These calculated values have been blurred a little, so none is exact.

Entry for an aluminum–vacancy defect pair (AlHf–VO) in baddeleyite-type HfO2: approximate r2SCAN meta-GGA lowest energy found relative to the nearest pair (charge +1, 4.77 Å apart) = 0.9 eV.
Density functional theory with approximate r2SCAN meta-GGA puts the lowest energy found relative to the nearest pair (charge -1, 4.47 Å apart) for Hf on Zr's site next to N on O's site in monoclinic ZrO2 (P21/c) at about -0.20 eV.
At the approximate r2SCAN meta-GGA level, the lowest energy found relative to the nearest pair (charge -2, 4.77 Å apart) for a carbon–selenium defect pair (CS–SeS) in molybdenite (MoS2) (P63/mmc, #194) (remark: C_S–Se_S(-2) has its parts in two layers) is 0.1 eV.
In approximate r2SCAN meta-GGA, the lowest energy found relative to the nearest pair (charge +1, 5.45 Å apart) associated with a nitrogen–oxygen defect pair (NP–OP) in cubic GaP is about 0.1 eV.
The entry for an aluminum–tin defect pair (AlGa–SnGa) in α-GaN records the approximate r2SCAN meta-GGA lowest energy found relative to the nearest pair (charge +1, 4.5 Å apart) as about 0.18 eV.
Here the lowest energy found relative to the nearest pair (charge 0, 4.78 Å apart) for N on O's site next to Si on In's site in bixbyite In2O3 (Ia-3) is given by approximate r2SCAN meta-GGA as about 0.1 eV.
With exchange and correlation described by approximate r2SCAN meta-GGA, the lowest energy found relative to the nearest pair (charge +1, 4.33 Å apart) for a fluorine–gallium defect pair (FO–GaAl) in corundum (Al2O3) is about 0.2 eV.
This section concerns an aluminum–nitrogen defect pair (AlGa–NO) in GaInO4Zn (P2/m, #10, ordered alloy phase), whose lowest energy found relative to the nearest pair (charge -1, 3.79 Å apart) in approximate r2SCAN meta-GGA is 0.1 eV.
Q: What is the approximate r2SCAN meta-GGA lowest energy found relative to the nearest pair (charge -1, 5.02 Å apart) for a magnesium–nitrogen defect pair (MgZn–NO) in GaInO4Zn (P2/m, #10, ordered alloy phase)? A: -0.03 eV.
Density functional theory with approximate r2SCAN meta-GGA puts the lowest energy found relative to the nearest pair (charge -2, 3.43 Å apart) for a magnesium–nitrogen defect pair (MgAl–NO) in corundum (Al2O3) (remark: Mg_Al–N_O(-2) is lower with its parts further apart) at about -0.53 eV.
In approximate r2SCAN meta-GGA, the lowest energy found relative to the nearest pair (charge -2, 4.52 Å apart) associated with a gallium–gallium defect pair (GaSi–GaSi) in diamond cubic Si is -0.07 eV.
Density functional theory with approximate r2SCAN meta-GGA puts the lowest energy found relative to the nearest pair (charge +3, 4.28 Å apart) for a zirconium–vacancy defect pair (ZrIn–VO) in bixbyite In2O3 at -0.54 eV.
System: a carbon–magnesium defect pair (CO–MgHf) in HfO4Zr (Pc, #7, ordered alloy phase); functional: approximate r2SCAN meta-GGA; lowest energy found relative to the nearest pair (charge -4, 4.43 Å apart): about -0.44 eV.
In this work, the lowest energy found relative to the nearest pair (charge 0, 4.77 Å apart) for a chlorine–nitrogen defect pair (ClS–NS) in 2H-MoS2 at the approximate r2SCAN meta-GGA level is 0.52 eV.
Property: lowest energy found relative to the nearest pair (charge -3, 4.22 Å apart); system: Mg on Hf's site next to N on O's site in HfO2 (Pca21); approximate r2SCAN meta-GGA value: -0.52 eV.
We consider a carbon–indium defect pair (CSi–InSi) in diamond cubic Si (Fd-3m, #227), for which the approximate r2SCAN meta-GGA lowest energy found relative to the nearest pair (charge -1, 5.45 Å apart) is about 0.92 eV.
